Neural-network predictions for real and hypothetical materials (not simulated directly):

[ML-DFT (PBEsol)] ErZn₁₆Si₁₄Tc₂As₃₃ in I4̄, tetragonal (remark: 4f levels left out): predicted VBM–CBM gap = 0.0 eV
[ML-r2SCAN+rVV10] I4/mmm TiAl3(112) on Fd-3m MgGa2O4(110) (remark: this method failed a lab check): ideal work of separation (W_sep) = 2.0 J/m^2